Predictions of a model fitted to DFT for materials that may not exist (not calculations):

formula & symmetry & theory & K$_{0}$ [GPa] \\
\hline
monoclinic Li$_{2}$GeN$_{2}$ & P2$_{1}$/c, monoclinic & ML-r2SCAN meta-GGA & 92 \\